In place of calculations or measurements, all entries below give a machine-learned model's estimate of what the named method would yield. Some random noise has been added.

The ML-HSE06 value of the interstitial trapping energy (energy before capture minus energy after, neutral charge states throughout) for the dopant-decorated vacancy Be2V in silicon after capturing a single Pt interstitial is 4.3 eV.
Our ML-HSE06 estimate of the interstitial-to-cluster binding energy for a vacancy with one Se on neighbouring lattice sites in germanium with interstitial Mo attached (remark: all defects neutral) is 2.64 eV.
For W on a host lattice site with Zr on a host lattice site as its nearest neighbour in Si, the ML-HSE06 neutral complex binding energy is 2.4 eV.
The neutral complex binding energy that ML-HSE06 assigns to Se substituting for Si paired with one Se atom in place of a host Ge atom at nearest-neighbour distance in SiGe, ordered as zinc blende (the real alloy is random) is 1.9 eV.
The ML-HSE06 prediction for the binding energy of N substituting for Si and one H atom in an interstitial position in adjacent positions in the SiGe lattice (remark: all defects neutral) is about 2.26 eV.
For a defect pair in Ge (Fd-3m) with the B_i defect next to substitutional Si (remark: all defects neutral), the pairwise binding energy expected from ML-HSE06 is 0.5 eV.
As for the N_Si substitutional defect in the first coordination shell of P substituting for Ge in SiGe, the association energy (energy released on pairing, with all species neutral) with ML-HSE06 comes out at 1.4 eV.
Within ML-HSE06, the pair stabilization energy (energy saved by combining two neutral defects into a neutral complex) for In on the Ge sublattice with La at a site normally held by Si as its nearest neighbour in SiGe (F-43m) comes to 0.88 eV.
Modelling interstitial Fe added to a complex of one vacancy and four Se on adjoining lattice sites in Ge (Fd-3m) (remark: all defects neutral) with ML-HSE06, one finds that the binding energy of the added interstitial is 1.4 eV.
For substitutional Mg as a nearest neighbour of a single Sn atom replacing Ge in germanium, the ML-HSE06 binding energy (neutral pair relative to its separate neutral parts, positive if bound) is 0.4 eV.
